However they are worded, all statements below give machine-learned estimates of the named method's results, not calculations or measurements. Some random noise has been added.

Q: What is the ML-predicted r²SCAN+rVV10 relaxed work of separation (cost per unit area of detaching the film, with the impurity on the more favourable face) for the interface between Pt(111) and rutile-type SnO₂(101) containing hydrogen at a coverage of 0.59 ML (remark: this method failed a lab check: a work of adhesion's change between two substrates)? A: 1.1 J/m^2.
According to ML-predicted hybrid DFT (HSE06), the binding energy (positive if they attract) (between neutral defects) for a defect pair of the H interstitial and H at the O position in InGaZnO$_{4}$ (IGZO) (No. 10, alloy in an ordered configuration) equals about 0.8 eV.
Modelling CuAl on Si(001) with arsenic on a host lattice site at the interface (remark: an idealized interface) with ML-predicted DFT (r2SCAN), one finds that the energy of segregation (dopant at the optimal interface site minus dopant in the semiconductor) is about -0.9 eV.
Note that the ML-predicted hybrid DFT (HSE06) interstitial detachment energy (cost of moving the added interstitial far from the cluster, all species neutral) for the defect in diamond cubic Si (Fd-3m) made by adding an interstitial nitrogen atom to a vacancy decorated with three S on adjacent substitutional sites is about 1.6 eV.
Method: ML-predicted r²SCAN+rVV10; property: work of separation (relaxed, with the impurity staying on whichever surface gives the lower energy); structure: an overlayer of CuAu(101) on C40-type TaSi₂(11-21) with oxygen at a coverage of 1/2 ML at the buried interface (remark: this method has passed no lab check, and failed one on pairs that react); value: about 1.2 J/m^2.
The short answer is that the ML-predicted hybrid DFT (HSE06) pairing energy for neutral defects (positive means attraction) for the Cu–Ni complex (Cu(i)–Ni(Ge)) in diamond-cubic Ge is 1.45 eV.
Modelling one chromium atom in an interstitial position at an interface site in the Er₅Si₃/Si(001) stack (remark: an idealized interface) with ML-predicted DFT (r2SCAN), one finds that the segregation energy (minimum dopant energy over interface sites minus its energy within the semiconductor) is about -1.8 eV.
